Calculated results with some random noise added

polar orthorhombic HfO₂ [Pca2₁, #29], oxygen-site vacancy adjacent to aluminum replacing hafnium; approximate HSE06; acceptor ionization energy (0/1-): 4.18 eV